{"compound": "Ni4Zr3As4(102) slab", "space_group": "I-42m", "method": "ML-RPBE", "RPBE adsorption energy of N [eV]": -0.55}
{"compound": "In2SiSe(110) slab", "space_group": "I-42d", "method": "an ML model of the study of adsorption in HSE06+D4 (starting from r²SCAN+rVV10's structures)", "adsorption energy of oxygen from HSE06 with the D4 dispersion correction [eV]": -0.11}
{"compound": "In5Ni2(110) slab", "space_group": "I4/m", "method": "an ML model of the study of adsorption in HSE06+D4 (starting from r²SCAN's structures)", "adsorption energy of hydrogen from HSE06 with the D4 dispersion correction [eV]": -0.23}
{"compound": "Ga6ZrLa(112) slab", "space_group": "P4/mmm", "method": "an ML model of the study of adsorption in HSE06 (starting from r²SCAN's structures)", "ΔE_ads(OH) at the HSE06 level [eV]": -1.05}
{"compound": "BeHg3Te4(100) slab", "space_group": "P-43m", "method": "an ML model of the study of adsorption in HSE06 (starting from r²SCAN's structures)", "HSE06 ΔE_ads(O) [eV]": 1.27}
{"compound": "Pt4BeS5(110) slab", "space_group": "P-4m2", "method": "an ML model of the study of adsorption in HSE06+D4 (starting from r²SCAN+rVV10's structures)", "adsorption energy E_ads of CO calculated using HSE06 with the D4 dispersion correction [eV]": -1.93}
{"compound": "Ti2Hf8N3(20-1) slab", "space_group": "C2/m", "method": "ML-r²SCAN", "r2SCAN-calculated carbon adsorption energy ΔE_C [eV]": 0.26}
{"compound": "YBiSc2B4O12(1-21) slab", "space_group": "P-1", "method": "ML-r²SCAN", "r2SCAN-calculated chlorine adsorption energy ΔE_Cl [eV]": 0.55}
{"compound": "Zn13SrS14(2-1-11) slab", "space_group": "P3", "method": "ML-r²SCAN", "r2SCAN-calculated chlorine adsorption energy ΔE_Cl [eV]": 0.05}
{"compound": "Ru2N", "space_group": "P-62m", "system": "(10-11) surface", "method": "an ML model of the study of adsorption in HSE06+D4 (starting from r²SCAN's structures)", "adsorption energy of carbon from HSE06 with the D4 dispersion correction [eV]": 1.20}
{"compound": "Sc4SiSeS2", "space_group": "P2/m", "system": "(105) surface", "method": "ML-RPBE", "DFT-RPBE OH adsorption energy [eV]": -1.05}
{"compound": "Sc9Al9Fe2CuGe6", "space_group": "P-42m", "system": "(110) surface", "method": "ML-r²SCAN", "*CO adsorption energy ΔE from r2SCAN [eV]": -2.18}